Machine-learning estimates for materials that may not exist (not first-principles results):

Sr₂ScAlS₅ [#36] by ML-r²SCAN shifted to the HSE06 gap -> direct absorption at 589 nm 0.0 per μm